Machine-learning estimates, not calculations

silicon, Cu interstitial paired with the Mn_i defect at nearest-neighbour distance; ML-estimated HSE06; binding energy evaluated at mid-gap 0.15 eV
monoclinic ZrO2 (P21/c), substitutional Sr on the Zr site paired with a vacant Zr site at nearest-neighbour distance; ML-HSE06; fixed-charge binding energy for Sr_Zr(-2) + v_Zr(-4) → Sr_Zr–v_Zr(-6) -0.84 eV
rhombohedral LiTaO3, interstitial Pd atoms in charge state +2; surrogate r2SCAN; kinetic barrier to long-range diffusion 1.84 eV
ZnO, Co interstitial in charge state +1, wurtzite; ML-predicted r2SCAN; migration enthalpy 0.77 eV
baddeleyite-type HfO2, interstitial Fe atom adjacent to interstitial H; surrogate HSE06; binding energy in the neutral charge state 1.86 eV
ZnTe (F-43m), Ga on Zn's site next to Ti on Zn's site; estimated HSE06; binding energy at E_F = mid-gap 0.16 eV
cuprite Cu2O, one As atom in place of a host O atom adjacent to Si at a site normally held by Cu; surrogate HSE06 (remark: shallow levels aren't counted); ε(+1/0) measured down from the conduction band edge 1.61 eV
wurtzite GaN (P63mc), Ge_Ga substitution next to a Be_i interstitial; ML-predicted HSE06; binding energy (positive if they attract) (Ge_Ga(+1) + Be_i(+2) + 2 e⁻ → Ge_Ga–Be_i(+1)) 0 eV
wurtzite AlN, Ba_Al substitutional defect and the Sr_Al substitutional defect on neighbouring sites; ML-HSE06; binding energy (positive if they attract) (Ba_Al(0) + Sr_Al(-1) → Ba_Al–Sr_Al(-1)) 0.55 eV
α-Al2O3, In on Al's site next to Ti on Al's site; ML-predicted HSE06; binding energy (positive if they attract) (In_Al(0) + Ti_Al(0) → In_Al–Ti_Al(0)) 0.06 eV
4H-SiC, 1NN complex of interstitial N with Sb on the Si sublattice; surrogate HSE06 (remark: shallow levels aren't counted); energy of the +1/0 transition above the valence band top 1.31 eV
zinc-blende SiGe, S on the Si site paired with a Sb atom occupying a Si site, an ordered alloy; surrogate HSE06 (remark: shallow levels aren't counted); transition level for +2/+1 relative to the VBM 0.36 eV
hexagonal La2O3, interstitial Zr atom in charge state +2; ML-predicted r2SCAN; migration energy 1.77 eV
In0.5Ga0.5As, with In and Ga in alternate (001) planes (the real alloy is mostly random), Ca on In's site next to Fe on In's site; estimated HSE06; complex binding energy for total charge 0 0.17 eV
TaC, Si substituting C and migrating via a C vacancy, rock-salt; ML-estimated r2SCAN; migration barrier 4.21 eV
β-Ga2O3, Y-on-Ga substitution directly beside one O atom in place of a host Ga atom; ML-predicted HSE06 (remark: shallow levels aren't counted); transition level above valence band (-1/-2) 3.84 eV
Si3N4 (P63/m), Sn migration by the interstitial mechanism, β-phase, charge +1; ML-r2SCAN; hopping barrier for long-range diffusion 0.18 eV
bixbyite In2O3 (Ia-3), Li on In's site next to interstitial Cl; estimated HSE06; complex binding energy with E_F at mid-gap 1.72 eV
2H-WSe2, single Ge atom replacing W and N at a site normally held by Se side by side; estimated HSE06 (remark: shallow levels aren't counted); transition level above valence band (0/-1) 0.27 eV
GaP (F-43m), interstitial selenium diffusion, zinc-blende, charge 0; ML-estimated r2SCAN; migration barrier 1.03 eV
α-quartz SiO2 (P3221), C on Si's site next to I on O's site; estimated HSE06; binding energy associated with C_Si(+1) + I_O(+2) → C_Si–I_O(+3) 1.23 eV
zinc-blende CdTe (F-43m), Ge on Cd's site next to interstitial Mn; ML-estimated HSE06; binding energy for E_F pinned at the conduction band's bottom 0.51 eV
Ag, Cr_Ag–V_Ag pair, fcc; estimated r2SCAN; diffusion barrier 0.63 eV
HfZrO4 (Pc), interstitial Fe next to interstitial Na, an ordered alloy; ML-estimated HSE06; energy gain upon Fe_i(0) + Na_i(+1) → Fe_i–Na_i(+1) 0.18 eV
hexagonal BN, Ga replacing a B atom paired with Sc in place of one B atom; estimated HSE06 (remark: shallow levels aren't counted); distance of the -1/-2 level below the conduction band 0.6 eV
cubic BAs (F-43m), interstitial Li next to interstitial vanadium (V, which isn't a vacancy); ML-predicted HSE (remark: shallow levels aren't counted); charge-state transition level (+/0) referenced to the VBM 1.6 eV
diamond-cubic Ge, Ag substituting for Ge directly beside one C atom in place of a host Ge atom; ML-predicted HSE06 (remark: shallow levels aren't counted); transition level for 0/-1 relative to the VBM 0.13 eV
rutile (TiO2), Hf on the Ti site paired with a V_Ti vacancy; surrogate HSE06; binding energy for all-neutral constituents -0.01 eV
hafnon, HfSiO4, Sc on the Si sublattice adjacent to one Al atom in place of a host Si atom; estimated HSE06; binding energy (positive if they attract) (Al_Si(-1) + Sc_Si(-1) → Al_Si–Sc_Si(-2)) -0.39 eV